Output of a DFT surrogate for real and hypothetical materials (not first-principles results):

cubic FeNi3 (100) deposited on α-Nd2S3 (100)
functional: ML-r²SCAN+rVV10 with HSE06 band edges
remark: this method failed a lab check; 4f levels left out
electron barrier: -0.4 eV